Learned estimates of DFT results for known or invented materials:

At the ML-hybrid DFT (HSE06) level, Ca2ZnSbAs (P3m1) shows a predicted direct gap E_g^dir of 1.1 eV.
At the ML-r2SCAN+rVV10 level, orthorhombic Na₃GdCl₃Br₃ (Immm, #71) shows a saturation magnetisation μ_0M_s of 0.29 T.